According to ML-r2SCAN+U and HSE06, the lanthanum aluminum platinum oxide La$_2$AlPtO$_6$ in P2$_1$, #4 has a static permittivity of 22.5.